Approximate values from a learned model for real and hypothetical materials.

P-3m1 Sc2C(0001) on P-3m1 PtS2(0001) by ML-r2SCAN+rVV10 with HSE06 band edges (remark: this method failed a lab check) → electron barrier height 0.70 eV
Ba2 O27 Ru6 S3 Sc1 Ta1 (C2/c), neutral vacant O site, O-rich by ML-r2SCAN meta-GGA → E$_f$ 2.27 eV
β-Al$_{0.75}$Ga$_{1.25}$O$_3$/β-In$_{0.25}$Ga$_{1.75}$O$_3$ heterojunction, pseudomorphic on β-Al$_{0.75}$Ga$_{1.25}$O$_3$($\bar{2}$01) by an ML model of a dielectric-dependent hybrid with spin–orbit coupling (remark: this method failed a lab check) → conduction band offset ΔE$_c$ (positive if lower in β-Al$_{0.75}$Ga$_{1.25}$O$_3$) -0.70 eV
Cu1 Li2 Mg6 (P$\bar{3}$m1) by ML-r2SCAN meta-GGA → bulk resistivity at room temperature 7.1 μΩ·cm
B6 Mg1 Sc2(21$\bar{3}$1) surface (P6/mmm) by ML-r2SCAN meta-GGA → work function Φ 3.75 eV
SnO$_2$(110) [P4$_2$/mnm] covered by ZnSnP$_2$(110) [I$\bar{4}$2d] by ML-r2SCAN+rVV10 (remark: this method failed a lab check) → work of interfacial separation 1.27 J/m^2
ScCo2 on AlGaN2(000-1) by ML-r2SCAN meta-GGA → specific interface energy γ$_i$ 0.24 J/m^2
GaAs(110) [F$\bar{4}$3m] grown on Sr$_2$PdO$_3$(001) [Immm] by ML-r2SCAN+rVV10 with HSE06 band edges → valence band offset ΔE$_v$ (positive if lower in Sr$_2$PdO$_3$) -0.03 eV